Calculated results with some random noise added

With approximate HSE06, we obtain for one Hf atom in place of a host Al atom as a nearest neighbour of substitutional Zn on the Al site in α-Al2O3 in R-3c a +1/0 transition level relative to the CBM (downward) of 7.81 eV.